These notes report only estimates from a machine-learned model of what the named methods would give, not calculations or measurements. Some random noise has been added.

The separation energy per unit area (after relaxation, impurity kept on the side that minimizes the energy) obtained with estimated r2SCAN+rVV10 for beryllium(0001)/potassium bromide (110) with 11.6 atoms/nm² of Cl between film and substrate (remark: this method failed a lab check: a work of adhesion's change between two substrates) is about 0.5 J/m^2.
For reference, the estimated r2SCAN work of adhesion (energy per area to part the interface into relaxed surfaces, leaving the impurity where the energy is lower) for the silver(111)/calcium molybdate (112) boundary decorated with 0.93 ML of B (remark: not checked against measurements) is 0.9 J/m^2.
For a layer of palladium(001) on a substrate of tetragonal zirconia-type zirconia(101) with Cl at an areal density of 3.3 nm^-2 sandwiched between them (remark: this method failed a lab check: a work of adhesion's change between two substrates), estimated r2SCAN+rVV10 gives the impurity-modified work of separation as 0.6 J/m^2.
Estimated r2SCAN puts the work of separation after relaxation for an overlayer of calcium(001) on WC-terminated ditungsten carbide (110) with Zr at 0.38 monolayer coverage at the buried interface (remark: not checked against measurements) at 2.25 J/m^2.
Within estimated r2SCAN, the relaxed separation work for copper(001) on ruthenium diboride (110) with 1.1e15 O atoms per square centimetre between them (remark: not checked against measurements) comes to 1.08 J/m^2.
The estimated r2SCAN+rVV10 prediction for the separation energy per unit area (after relaxation, impurity kept on the side that minimizes the energy) of an interface holding 6.5e14 S atoms per square centimetre between tantalum(110) and Ti-terminated Ti2AlN(0001) (remark: this method has passed no lab check, and failed one on pairs that react) is about 2.5 J/m^2.
With exchange and correlation described by estimated r2SCAN+rVV10, the work of separation (relaxed separated slabs minus the joined interface, per unit area, with the impurity on its preferred side) for nickel monoaluminide (110)/yttrium fluoride (010) with F at a dose of 2.4e14 cm^-2 between film and substrate (remark: this method failed a lab check: a work of adhesion's change between two substrates) is 0.61 J/m^2.
Estimated r2SCAN+rVV10 | an overlayer of iridium(001) on corundum-type alumina(0001) with S impurities at 1.0e15 cm⁻² at the buried interface (remark: this method failed a lab check: a work of adhesion's change between two substrates) | relaxed separation work (lower of the values for leaving the impurity on the film or on the substrate) | about 0.7 J/m^2
Based on estimated r2SCAN+rVV10, the relaxed work of adhesion for lanthanum oxyorthosilicate (100) coated with lead(111), with an amount of O equivalent to 0.60 ML at the boundary (remark: this method failed a lab check: a work of adhesion's change between two substrates) is estimated at 1.0 J/m^2.
In estimated r2SCAN, the impurity-modified work of separation associated with a layer of nickel(111) on a substrate of polar orthorhombic hafnia-type zirconia(100) with 5.2 atoms of C per square nanometre sandwiched between them (remark: not checked against measurements) is 0.9 J/m^2.
With estimated r2SCAN, the impurity-modified work of separation for palladium(001) deposited over Cl at a dose of 5.8e14 cm^-2 on PtCoO2(01-12) (remark: not checked against measurements) is 0.4 J/m^2.
Estimated r2SCAN relaxed adhesion energy (work per area to split the interface, minimized over which surface keeps the impurity) for rhenium(0001) on molybdenum disilicide (001) with 4.2 F atoms per square nanometre between them (remark: not checked against measurements): about 1.5 J/m^2.
For indium(101) on magnesium fluoride (110) with 10.1 atoms of F per square nanometre where the two meet (remark: not checked against measurements), the interfacial work of separation at the estimated r2SCAN level of theory is 0.83 J/m^2.
